# Approximate values from a learned model for known or invented materials (not calculations)

compound	functional	intergranular segregation free energy [eV]
S impurity in Ti at T = 800 K	ML-r2SCAN	-0.48